Estimated by a model fitted to DFT

a film of Pt3Ge(112) on orthorhombic CsPbBr3(010) was studied in estimated r²SCAN+rVV10 (remark: this method failed a lab check: work of separation), where its interfacial work of separation equals 0.78 J m⁻².